Estimated by a model fitted to DFT

ML-predicted HSE06 predicts that Sr at a site normally held by Hf adjacent to a single Ba atom replacing Hf in monoclinic HfO2 has a binding energy of the -4 complex of -0.38 eV. ML-estimated HSE06 gives Ge substituting for Si immediately neighbouring the Ni-on-C substitution in 4H-SiC an energy released by the reaction Ge_Si(0) + Ni_C(-1) → Ge_Si–Ni_C(-1) of 0.16 eV. estimated HSE06 gives In on Si's site next to interstitial N in silicon a binding energy associated with In_Si(-1) + N_i(0) → In_Si–N_i(-1) of 0.47 eV. ML-predicted HSE06 gives C at a site normally held by Ga adjacent to the Na-on-Ga substitution in β-Ga2O3 a binding energy associated with C_Ga(+1) + Na_Ga(0) → C_Ga–Na_Ga(+1) of 1.42 eV.